Estimates from a network trained on simulations:

| formula | symmetry | case | functional | remark | result |
|---|---|---|---|---|---|
| CaAu2Ge2 | I4/mmm | (001) surface | an ML model of the study of adsorption in HSE06 (starting from r²SCAN's structures) | - | adsorption energy of S by HSE06 -1.04 eV |
| amorphous As41Sb12Te47 | - | - | ML-HSE06 | a learned potential made the glass | estimated gap without tail states 1.30 eV |
| a-Fe–La–Nb (70 at.% Fe, 23 at.% La and 7 at.% Nb) | - | - | ML-r²SCAN | a learned potential made the glass | density 7.09 g/cm³ |
| Nb2CS2/ML SnSe junction | - | - | ML-r²SCAN+rVV10 with HSE06 band edges | this method failed a lab check | electron barrier 1.57 eV |
| Na6MgO4 | P63mc, #186 | - | ML-r²SCAN | - | shear modulus 31.2 GPa |
| amorphous As31Si22Bi47 | - | - | ML-r²SCAN+rVV10 | a learned potential made the glass | Young's modulus 32.2 GPa |
| ordered Ba0.5Sr0.5TaMnN3 | P21, #4 | - | ML-r²SCAN | - | formation energy -1.11 eV/atom |
| fcc palladium | - | dilute Ru dopant | ML-r²SCAN | - | heat of solution from its element 0.49 eV |